Surrogate-model predictions

Task: estimate the estimated r2SCAN+rVV10 result for cubic YIr2(110) on a cubic CaO(100) substrate (remark: this method failed a lab check: work of separation).
Answer: work of separation (WoS) 1.2 J m⁻²

Q: What does estimated r2SCAN+rVV10 give for cubic LuNiSb(110) on a cubic ZnTe(110) substrate?
A: The work of separation (WoS) is 1.7 J m⁻².

Task: estimate the estimated r2SCAN+rVV10 result for tetragonal Hf5Te4(100) on a monoclinic InTaO4(110) substrate (remark: this method failed a lab check: work of separation).
Answer: work of separation (WoS) 1.7 J m⁻²

Q: What does estimated r2SCAN+rVV10 give for Fm-3m NdSb(100) on I41md NbP(101)?
A: The work of separation (WoS) is 1.7 J m⁻².

Task: estimate the estimated r2SCAN+rVV10 result for cubic YMg(110) on a tetragonal Nb5Se4(110) substrate.
Answer: work of separation (WoS) 1.8 J m⁻²

Q: What does estimated r2SCAN+rVV10 give for Pm-3m MgAg(111) on P-6m2 NbN(10-10)?
A: The work of separation (WoS) is 1.7 J m⁻².

Task: estimate the estimated r2SCAN+rVV10 result for Fm-3m KF(100) on P21/c TaON(100).
Answer: work of separation (WoS) 1 J m⁻²

Q: What does estimated r2SCAN+rVV10 give for orthorhombic PdGe(011) on a rhombohedral Ni3S2(10-11) substrate?
A: The work of separation (WoS) is 1.3 J m⁻².

Q: What does estimated r2SCAN+rVV10 give for Cmc21 Sr2Nb2O7(010) on Pa-3 PtP2(110)?
A: The work of separation (WoS) is 0.7 J m⁻².

Q: What does estimated r2SCAN+rVV10 give for cubic LaB6(111) on a D03 LaMg3(111) substrate?
A: The work of separation (WoS) is 1.8 J m⁻².

Q: What does estimated r2SCAN+rVV10 give for tetragonal BaTiO3(100) on an orthorhombic FeP2(101) substrate?
A: The work of separation (WoS) is 1.9 J m⁻².

Q: What does estimated r2SCAN+rVV10 give for Pnma Ni2Ge(100) on Pm-3m LaZn(110)?
A: The work of separation (WoS) is 2.8 J m⁻².